Within ML-r2SCAN meta-GGA, HgMo₆Se₂S₆ [R3̄, #148] is found to have an estimated Eg of 0.00 eV.
The point defect As(Ge) in MgGeP₂ [I4̄2d, #122] (in the growth environment that most promotes this defect) was studied in ML-r²SCAN with HSE06 band edges (remark: further charges may be stable), where its energy of defect formation with the Fermi level at the gap centre equals 1.29 eV.